Ti(PO4)F (space group C2/c, No. 15), 300 K by ML-DFT (r2SCAN) => κ_L (isotopically pure) 6.6 W m-1 K-1
Cs9Ta9VB8RuO42 (space group P-1, No. 2), 300 K by ML-r²SCAN+U => κ_L (isotopically pure) 1.42 W m-1 K-1
TiTl6V2O12 (titanium thallium vanadium oxide) (space group R3, No. 146), 300 K by ML-r²SCAN+U => κ_L (isotopically pure) 0.64 W m-1 K-1
Sr7Ti2Ta4O21 (strontium titanium tantalum oxide) (space group R-3m, No. 166), 300 K by ML-DFT (r2SCAN) => κ_L (isotopically pure) 2.85 W m-1 K-1
SrCa2CdO4 (strontium calcium cadmium oxide) (space group Cmcm, No. 63), temperature: 300 by ML-DFT (r2SCAN) => average lattice thermal conductivity κ_L at 300 K without isotope scattering (Boltzmann transport equation, r2SCAN) 4.9 W m-1 K-1
MnCu6NiO8 (manganese copper nickel oxide) (space group C2, No. 5) by ML-DFT (r2SCAN) => average lattice thermal conductivity κ_L at 300 K without isotope scattering (Boltzmann transport equation, r2SCAN) 13.4 W m-1 K-1
Tl4SiSe4 (space group C2/c, No. 15) by ML-r²SCAN+rVV10 => average lattice thermal conductivity κ_L at 300 K without isotope scattering (Boltzmann transport equation, r2SCAN) 0.314 W m-1 K-1
LiAlO2 (space group R-3m), at 300 K by ML-DFT (r2SCAN) => κ_L (isotopically pure) 24.8 W m-1 K-1
La2Y3Sc3Te12 (lanthanum yttrium scandium telluride) (space group P2_1/m, No. 11) by ML-r²SCAN+rVV10 => average lattice thermal conductivity κ_L at 300 K without isotope scattering (Boltzmann transport equation, r2SCAN) 1.16 W m-1 K-1
BaFe2S4 (barium iron sulfide) (space group P4/nbm, No. 125) by ML-DFT (r2SCAN) => average lattice thermal conductivity κ_L at 300 K without isotope scattering (Boltzmann transport equation, r2SCAN) 3.9 W m-1 K-1
Y3Nb5VFeO20 (space group P-1, No. 2), 300 K by ML-r²SCAN+U => κ_L (isotopically pure) 3.3 W m-1 K-1
Mg38TeSe31S6 (space group P-6, No. 174) by ML-DFT (r2SCAN) => average lattice thermal conductivity κ_L at 300 K without isotope scattering (Boltzmann transport equation, r2SCAN) 5.4 W m-1 K-1